Surrogate-model predictions

ML-predicted HSE06 predicts that P replacing a Hf atom beside Mg on the Hf site in monoclinic HfO2 has a binding energy (positive if they attract) (Fermi level at the host's own trapped hole's level) of 0.43 eV.